Surrogate-model predictions

estimated hybrid DFT (HSE06) predicts that a defect pair of an Al vacancy defect and a Ni interstitial defect (Vac_Al–Ni_i) in w-AlN has a pair binding energy for Vac_Al^{3-} + Ni_i^{0} -> (Vac_Al-Ni_i)^{3-} (energy released on pairing) of 1.55 eV.
ML-predicted hybrid DFT (HSE06) gives Mo on Be's site next to interstitial Na in wurtzite BeO [P63mc] a pair binding energy for Mo_Be^{2-} + Na_i^{1-} -> (Mo_Be-Na_i)^{3-} (energy released on pairing) of 1.83 eV.
ML-predicted hybrid DFT (HSE06) predicts that a defect pair of substitutional Sb on the In site and a Fe interstitial defect (Sb_In–Fe_i) in c-In2O3 has a pair binding energy for Fermi energy at mid-gap (energy released on pairing) of -1.34 eV.
ML-hybrid DFT (HSE06) predicts that a defect pair of substitutional As on the Si site and substitutional Mg on the Si site (As_Si–Mg_Si) in 4H-SiC has a pair binding energy for As_Si^{1+} + Mg_Si^{2-} -> (As_Si-Mg_Si)^{1-} (energy released on pairing) of 0.9 eV.
ML-predicted hybrid DFT (HSE06) predicts that a defect pair of substitutional Hf on the Zr site and a K interstitial defect (Hf_Zr–K_i) in monoclinic ZrO2 has a pair binding energy for Hf_Zr^{0} + K_i^{1+} -> (Hf_Zr-K_i)^{1+} (energy released on pairing) of 0.05 eV.
estimated hybrid DFT (HSE06) predicts that a defect pair of substitutional P on the Zr site and substitutional Re on the Hf site (P_Zr–Re_Hf) in HfZrO4 [Pc, #7] (ordered arrangement of the alloy atoms) has a pair binding energy for P_Zr^{3-} + Re_Hf^{2-} -> (P_Zr-Re_Hf)^{5-} (energy released on pairing) of -0.11 eV.
estimated hybrid DFT (HSE06) predicts that As on Si's site next to Na on Si's site in alpha-quartz SiO2 [P3221] has a pair binding energy for As_Si^{1+} + Na_Si^{3-} -> (As_Si-Na_Si)^{2-} (energy released on pairing) of 3.37 eV.
surrogate hybrid DFT (HSE06) predicts that a vacancy of Ga next to a vacancy of Ga in wurtzite GaN [P63mc] has a pair binding energy for Vac_Ga^{2-} + Vac_Ga^{1-} -> (Vac_Ga-Vac_Ga)^{3-} (energy released on pairing) of 0.09 eV.
ML-hybrid DFT (HSE06) predicts that a defect pair of an O vacancy defect and a Cu interstitial defect (Vac_O–Cu_i) in Si2N2O [Cmc2_1, #36] has a pair binding energy for Vac_O^{1-} + Cu_i^{1-} -> (Vac_O-Cu_i)^{2-} (energy released on pairing) of 1.3 eV.
estimated hybrid DFT (HSE06) gives a defect pair of As on the Ga site and a Na interstitial defect (As_Ga–Na_i) in ZB GaAs a pair binding energy for As_Ga^{0} + Na_i^{1+} -> (As_Ga-Na_i)^{1+} (energy released on pairing) of 0.32 eV.
ML-estimated hybrid DFT (HSE06) predicts that C on Al's site next to Sn on Al's site in alpha-Al2O3 [R-3c] has a pair binding energy for C_Al^{1+} + Sn_Al^{1+} -> (C_Al-Sn_Al)^{2+} (energy released on pairing) of 0.37 eV.
estimated hybrid DFT (HSE06) gives a defect pair of a Mn interstitial defect and a vanadium interstitial defect in diamond cubic Si a pair binding energy for neutral pair from neutral constituents (energy released on pairing) of 1.29 eV.
ML-hybrid DFT (HSE06) predicts that a defect pair of substitutional K on the B site and substitutional Mg on the B site (K_B–Mg_B) in h-BN has a pair binding energy for K_B^{2-} + Mg_B^{1-} -> (K_B-Mg_B)^{3-} (energy released on pairing) of -0.79 eV.
estimated hybrid DFT (HSE06) predicts that a vacancy of O next to interstitial Li in cubic Y2O3 [Ia-3] has a pair binding energy for Vac_O^{0} + Li_i^{0} -> (Vac_O-Li_i)^{0} (energy released on pairing) of 0.78 eV.
ML-hybrid DFT (HSE06) gives a defect pair of substitutional Nb on the Al site and substitutional S on the As site (Nb_Al–S_As) in cubic AlAs a pair binding energy for Fermi energy at the conduction band edge (energy released on pairing) of 0.91 eV.
ML-estimated hybrid DFT (HSE06) gives a defect pair of substitutional Be on the In site and a vanadium interstitial defect in zincblende InP [F-43m, #216] a pair binding energy for Be_In^{1-} + vanadium_i^{1+} -> (Be_In-vanadium_i)^{0} (energy released on pairing) of 0.76 eV.